AgCsI4Na2 in P2/m by ML-r2SCAN+rVV10 → electron band mass 0.33 m0
Be2Cu2GeO5 in P21/m, platinum on the beryllium site, in the growth that favours it most by ML-r2SCAN with HSE06 band edges (remark: further charges may be stable) → ΔHf (EF = E_VBM + Eg/2) 2.36 eV
Tl2Sr3O6 in C2/m by ML-r2SCAN meta-GGA → E_f -1.99 eV per atom
amorphous Si59W18Al15B8 oxide by ML-r2SCAN meta-GGA (remark: a learned potential made the glass) → εs 4.87
GaRu2Sn in Fm-3m by ML-r2SCAN meta-GGA → predicted VBM–CBM gap 0.00 eV
a-SiO2-K2O (32.5 mol% K2O, balance SiO2) by ML-r2SCAN meta-GGA (remark: a learned potential made the glass) → εs 6.39
a-Si0.8Al0.11La0.06Ti0.03O1.915 by ML-r2SCAN meta-GGA (remark: a learned potential made the glass) → predicted electronic band gap taking tail states into account 3.80 eV
O4SrTm2 in Pnma, at 300 K by ML-r2SCAN meta-GGA → κ_lat without phonon-isotope scattering 6.0 W/m·K
As3BeGa3Se in Pmn21 by ML-HSEsol → static k value 11.1
Cr2O in P63/mmc, (10-10) surface by ML-r2SCAN meta-GGA → specific surface energy 1.56 J m⁻²
Be on InAlP2(001) by ML-r2SCAN meta-GGA → interface energy per unit area 1.43 J m⁻²
La2SSeF2 in R-3m, (10-14) surface by ML-r2SCAN meta-GGA → specific surface energy 0.57 J m⁻²
La6NpO12 in R-3, (11-20) surface by ML-r2SCAN meta-GGA → specific surface energy 0.95 J m⁻²
YSi(010) (Cmcm)/PtSn2(110) (Fm-3m) stack by ML-r2SCAN+rVV10 (remark: this method failed a lab check) → separation work 1.72 J m⁻²
amorphous Si68B29Zr3 oxide by ML-r2SCAN meta-GGA (remark: a learned potential made the glass) → εs 3.85
CuFeGa in P21/c, (100) surface by ML-RPBE → RPBE ΔE_ads(*H) 0.03 eV